Estimates for ideal, clean interfaces

[ML-r2SCAN+rVV10] Fm-3m NdTe (100)/Cmcm NiB (010) junction: W_sep = 1.78 J m-2
[ML-r2SCAN+rVV10] P-62m TaN (10-10)/P63/mmc Al5C3N (0001) junction (remark: this method failed a lab check: work of separation): W_sep = 2.77 J m-2